ScV2O4 (Cm)
functional: ML-r²SCAN+U
remark: without LO-TO splitting
ω_max(Γ): 620 cm⁻¹

Br6GaHo (No. 2)
functional: ML-r²SCAN+rVV10
remark: without LO-TO splitting
ω_max(Γ): 267 cm⁻¹

Na3O12Sm4Y3 (No. 2)
functional: ML-DFT (r2SCAN)
remark: without LO-TO splitting
ω_max(Γ): 603 cm⁻¹

Cs2SnF6 (P-3m1)
functional: ML-DFT (r2SCAN)
remark: without LO-TO splitting
ω_max(Γ): 556 cm⁻¹

I4Rb2Yb (No. 139)
functional: ML-r²SCAN+rVV10
remark: without LO-TO splitting
ω_max(Γ): 140 cm⁻¹

Br4IK (No. 14)
functional: ML-r²SCAN+rVV10
remark: without LO-TO splitting
ω_max(Γ): 204 cm⁻¹

Zn2Si2SbP3 (C2)
functional: ML-r²SCAN+rVV10
remark: without LO-TO splitting
ω_max(Γ): 476 cm⁻¹

Ba10Ra5In4Fe8Se33 (C2/c)
functional: ML-r²SCAN+rVV10
remark: without LO-TO splitting
ω_max(Γ): 304 cm⁻¹

Fe8O24U3WY (No. 14)
functional: ML-r²SCAN+U
remark: without LO-TO splitting
ω_max(Γ): 781 cm⁻¹

Be2Hg3MgO14V4 (No. 1)
functional: ML-r²SCANh
remark: without LO-TO splitting
ω_max(Γ): 1040 cm⁻¹

RbThSe2F (P21/m)
functional: ML-DFT (r2SCAN)
remark: without LO-TO splitting
ω_max(Γ): 387 cm⁻¹

CsN3Ta (No. 2)
functional: ML-hybrid DFT (HSE06)
remark: without LO-TO splitting
ω_max(Γ): 1609 cm⁻¹

F6K2Pb (No. 164)
functional: ML-r²SCAN0
remark: without LO-TO splitting
ω_max(Γ): 540 cm⁻¹

KO2Y (No. 166)
functional: ML-hybrid DFT (HSE06)
remark: without LO-TO splitting
ω_max(Γ): 494 cm⁻¹

F2H5Mg4NO8 (No. 1)
functional: ML-r²SCAN+rVV10
remark: without LO-TO splitting
ω_max(Γ): 3775 cm⁻¹

AcBa2O16Sb2Ta3 (No. 20)
functional: ML-DFT (r2SCAN)
remark: without LO-TO splitting
ω_max(Γ): 869 cm⁻¹